According to ML-r2SCAN, amorphous Si53Sc33Sr8Mg6 oxynitride with 36% N (remark: a learned potential made the glass) has a predicted band gap (tail states included) of 3.2 eV.

At the ML-r2SCAN level, Fe3O (R-3c, No. 167) shows an orientation-averaged linear expansion coefficient α(300 K) of 12 ×10⁻⁶ K⁻¹.

According to ML-r2SCAN, a neutral V(N) center in Yb2AuN (Cmcm, No. 63) (N-rich) has a ΔEf of 2.8 eV.

According to ML-HSE06, the Ac2Mo4O15 (010) surface (P2_1/c, No. 14) (from the bulk band edges) has an ionisation energy of 8.8 eV.

At the ML-r2SCAN level, the Ba3SrSb2O9 (010) surface (P-1, No. 2) (from the bulk band edges) shows an ionisation energy of 4.5 eV.

According to ML-r2SCAN, (Ba,La)Ox-inserted amorphous SiO2/HfO2 (inserted cations: 75% Ba, 25% La) (remark: a learned potential made the glass; this method failed a lab check; the HfO2 is largely crystalline) has a threshold voltage shift of -1.21 V.

According to ML-r2SCAN, MgAlSi (P6_3/mmc, No. 194) (remark: without LO-TO splitting) has a highest phonon wavenumber at q = 0 (without LO–TO splitting) of 373 1/cm.

According to ML-r²SCAN with HSE06's shift, amorphous Sn45Zn27Ga15W13 oxide (remark: a learned potential made the glass; this method failed a lab check) has a predicted band gap energy by the Tauc method of 3.2 eV.

At the ML-r²SCAN+rVV10 with HSE06 band edges level, P42/mnm CoGa3(001) on R-3m RbTmO2(0001) (remark: this method failed a lab check; 4f levels left out) shows a Schottky barrier to the conduction band of 4.5 eV.

According to ML-r2SCAN, Ag2GaBO4 (R-3m) has an electron effective mass of 0.4 m₀.

At the ML-HSE06 level, Cs3CoF6 (C2/m) shows a predicted band gap Eg of 4.1 eV.

At the ML-r²SCANh level, Ba3SeO6 (Fm-3m, No. 225) (remark: without LO-TO splitting) shows a highest phonon wavenumber at q = 0 (without LO–TO splitting) of 715 1/cm.

According to ML-r2SCAN, NbSi29SbTeSe (R3, No. 146) has an intrinsic resistivity at 300 K of 65 micro-ohm cm.

At the ML-r²SCAN+rVV10 level, Na2GeN2 (Ibam, No. 72) shows a bulk elastic modulus of 75 GPa.

According to ML-r2SCAN, VCo3Mo2Pd3C2 (P4/mmm, No. 123) has a bulk elastic modulus of 232 GPa.

According to ML-r2SCAN, amorphous La48Si28Ti24 oxide (remark: a learned potential made the glass) has a predicted band gap (tail states included) of 3.7 eV.